Estimates for ideal, clean interfaces

## film of body-centered cubic K(111) on H-phase Ti2AlN(0001)
ML-predicted r2SCAN+rVV10 results
W_sep: 1.09 J/m^2

## film of cubic Yb(100) on α-Th(100)
ML-predicted r2SCAN+rVV10 results
W_sep: 1.61 J/m^2

## film of rhombohedral RbSmS2(11-20) on trigonal La2O3(01-11)
ML-predicted r2SCAN+rVV10 results
W_sep: 1.01 J/m^2

## film of cubic TiN(100) on rhombohedral HgIn(01-12)
ML-predicted r2SCAN+rVV10 results
W_sep: 1.05 J/m^2